Estimates, from a fitted model

For each compound: ML-estimated refraction index; ML-estimated volume per atom [Å³/atom]; ML-estimated thermal conductivity [W m⁻¹ K⁻¹]; ML-estimated Debye temperature [kelvins]; ML-estimated bulk modulus [GPa]
V4EuHO12, 2.05, 12.95, 2.52, 380, 80
Mg0.81Ca0.19S, 2.22, 18.90, 4.45, 491, 70
Ca6Si2Pb3O16, 1.96, 13.38, 1.99, 404, 110
rubidium copper trifluoride (RbCuF3), 1.61, 14.40, 2.03, 303, 49
MnBr2O6, 2.02, 15.12, 2.35, 247, 21
Na2Cu2S3Br12, 2.10, 29.1, 0.69, 135, 13
K0.8Ag0.2Br, 1.63, 33.4, 0.74, 162, 17
AgH2BrO (Cmcm, No. 63), 1.84, 14.89, 0.75, 179, 27
PrSmO3, 2.11, 15.35, 2.01, 384, 140
Ni3Br2O8 (Pbca, No. 61), 1.93, 13.04, 3.83, 366, 59
ZnNa4As2 (R-3m, No. 166), 2.64, 27.1, 1.87, 243, 24
Ti3Ga2Ba3O12 (Ia-3d, No. 230), 2.05, 13.62, 2.01, 440, 120
SeO, 2.07, 18.76, 3.74, 189, 19
NiGeO3, 2.02, 9.82, 9.7, 607, 200
Sr3C2Ge3O12 (Ia-3d, No. 230), 1.71, 13.13, 2.10, 426, 90
SrH2O7Cl2, 1.56, 12.91, 1.18, 298, 31